Predictions of a model fitted to DFT for materials that may not exist

Calculations on orthorhombic NbGa (Ima2) with ML-DFT (r2SCAN) yield an estimated band gap of 0.00 eV. Calculations on orthorhombic Tm2MgCS2 (I2_12_12_1) with ML-r2SCAN+rVV10 (remark: 4f levels left out) yield an estimated band gap of 0.79 eV.